All values below are estimates from a machine-learned model of what the named method would give, not calculations or measurements. Some random noise has been added.

ML-predicted r2SCAN+rVV10 | an interface holding 7.0 atoms of S per square nanometre between Ni(111) and matlockite-type LaOBr(001) (remark: this method failed a lab check: a work of adhesion's change between two substrates) | interfacial work of separation | 0.5 J/m2
The ML-predicted r2SCAN+rVV10 functional places the relaxed adhesion energy (work per area to split the interface, minimized over which surface keeps the impurity) for Pb(001) on Fe2P-type Pd2Si(10-11) with N at a coverage of 1.43 ML where the two meet (remark: this method has passed no lab check, and failed one on pairs that react) at 0.49 J/m2.
Our ML-predicted r2SCAN estimate of the work of separation for Pd(111)/wurtzite-type BeO(10-10) with P at a dose of 8.5e14 cm^-2 between film and substrate (remark: not checked against measurements) is 0.2 J/m2.
The relaxed interfacial work of separation for W(110) in contact with LaAlO3(10-14) (rhombohedral perovskite structure) across an interface containing 0.83 ML of N (remark: not checked against measurements), according to ML-predicted r2SCAN, is 0.4 J/m².
For reference, the ML-predicted r2SCAN+rVV10 work of separation after relaxation for Sb(0001)/LaPO4(010) (monazite structure) with C at 1.12 monolayer coverage between film and substrate (remark: this method failed a lab check: a work of adhesion's change between two substrates) is 0.4 J/m².
Evaluating the separation energy per unit area (after relaxation, impurity kept on the side that minimizes the energy) for an overlayer of RuAl(110) on polar orthorhombic hafnia-type HfO2(210) with 1.2e15 atoms/cm² of O at the buried interface (remark: not checked against measurements) with ML-predicted r2SCAN gives about 2.0 J/m2.
This section concerns RuO2(100) (rutile structure) coated with CuPd(110), with 6.2 N atoms per square nanometre at the boundary (remark: this method has passed no lab check, and failed one on pairs that react), whose impurity-modified work of separation in ML-predicted r2SCAN+rVV10 is 1.5 J/m².
ML-predicted r2SCAN predicts the work of separation for an interface holding Zr at an areal density of 9.0 nm^-2 between Pt(111) and B-ended aluminium diboride-type TiB2(0001) (remark: not checked against measurements) to be 3.8 J/m2.
The predicted relaxed film-substrate work of separation for the W(110)/TaN-ended ε-Fe2N-type Ta2N(10-11) interface after the addition of F at 7.8 atoms per nm² (remark: not checked against measurements), using ML-predicted r2SCAN, is 0.8 J/m2.
The ML-predicted r2SCAN+rVV10 value of the relaxed separation work (lower of the values for leaving the impurity on the film or on the substrate) for the Ni(001)-on-rock salt-type MgO(001) interface carrying 1.4e15 atoms/cm² of B (remark: this method failed a lab check: a work of adhesion's change between two substrates) is 1.6 J/m².
Based on ML-predicted r2SCAN+rVV10, the relaxed film-substrate work of separation for PtCoO2(11-20) (delafossite structure) coated with Pt(001), with 6.9 S atoms per square nanometre at the boundary (remark: this method has passed no lab check, and failed one on pairs that react) is estimated at 1.6 J/m2.
ML-predicted r2SCAN+rVV10 | a layer of Co(0001) on a substrate of Al-ended γ-LiAlO2-type LiAlO2(101) with Al at a coverage of 1/4 ML sandwiched between them (remark: this method failed a lab check: a work of adhesion's change between two substrates) | work of adhesion (energy per area to part the interface into relaxed surfaces, leaving the impurity where the energy is lower) | about 2.2 J/m²
Note that the ML-predicted r2SCAN impurity-modified work of separation for Ir(111) in contact with rock salt-type TaN(001) across an interface containing Cl at a dose of 1.0e15 cm^-2 (remark: not checked against measurements) is 0.3 J/m2.
